Calculated results with some random noise added

Compound; System; Functional; Pairing energy for Ba_Hf (q = -2) + F_O (q = -1) -> (Ba_Hf-F_O) (q = -3) (positive means attraction) [eV]
baddeleyite-type HfO2; Ba-F pair (Ba_Hf–F_O); approximate DFT-HSE06; 0.98